Compound, Space group, Case, Theory, Result
Cu2HgSSe3Si(11-1) surface, Cm, from the bulk band edges, ML-r2SCAN+rVV10, E_vac − E_CBM 4.80 eV
C14H10HgN6Sn2, C2/c, -, ML-r2SCAN+rVV10 shifted to the HSE06 gap, n(0) 1.91